Surrogate-model predictions

monoclinic HfO2, Lu on the Hf sublattice immediately neighbouring a single Fe interstitial by ML-HSE06 (remark: shallow levels aren't counted) => 0/-1 level below the conduction band minimum 1.81 eV